Machine-learning estimates, not calculations

CoSn(0001) [P6/mmm]/BaO$_{2}$(001) [I4/mmm] junction by ML-predicted r²SCAN+rVV10 (remark: this method failed a lab check: work of separation) => W$_{sep}$ 0.62 J/m²
ZnCO$_{3}$(10$\bar{1}$4) [R$\bar{3}$c]/ZrSiO$_{4}$(110) [I4$_{1}$/amd] junction by ML-predicted r²SCAN+rVV10 => W$_{sep}$ 0.62 J/m²
La(111)/CaF$_{2}$(111) stack by ML-predicted r²SCAN+rVV10 (remark: this method failed a lab check: a work of adhesion's change between two substrates) => W$_{sep}$ 0.58 J/m²
TiSi$_{2}$(001) [Fddd]/LaSeF(10$\bar{1}$0) [P6$_{3}$/mmc] junction by ML-predicted r²SCAN+rVV10 (remark: this method failed a lab check: work of separation) => W$_{sep}$ 0.91 J/m²
Fd-3m ScNi2(110) on P4/mcc TaTe4(100) by ML-predicted r²SCAN+rVV10 => W$_{sep}$ 2.06 J/m²
Cr(110)/WB(110) stack by ML-predicted r²SCAN+rVV10 (remark: this method has passed no lab check, and failed one on pairs that react) => W$_{sep}$ 3.92 J/m²
Be(0001)/Li-ended LiAlO$_{2}$(101) stack by ML-predicted r²SCAN+rVV10 (remark: this method failed a lab check: a work of adhesion's change between two substrates) => W$_{sep}$ 0.72 J/m²
HfTe$_{2}$(0001) [P$\bar{3}$m1]/RuSi(100) [P2$_{1}$3] junction by ML-predicted r²SCAN+rVV10 (remark: this method failed a lab check: work of separation) => W$_{sep}$ 0.95 J/m²
TiSe(10$\bar{1}$0) [P6$_{3}$/mmc]/Nb$_{3}$Sn(100) [Pm$\bar{3}$n] junction by ML-predicted r²SCAN+rVV10 => W$_{sep}$ 2.25 J/m²
SrSn(111) [Cmcm]/RbSmO$_{2}$(10$\bar{1}$4) [R$\bar{3}$m] junction by ML-predicted r²SCAN+rVV10 (remark: this method failed a lab check: work of separation) => W$_{sep}$ 0.52 J/m²
P63/mmc Zr2InN(0001) on Pm-3m LaZn(100) by ML-predicted r²SCAN+rVV10 => W$_{sep}$ 3.13 J/m²
MoB$_{2}$(10$\bar{1}$4) [R$\bar{3}$m]/K(100) [Im$\bar{3}$m] junction by ML-predicted r²SCAN+rVV10 => W$_{sep}$ 1.2 J/m²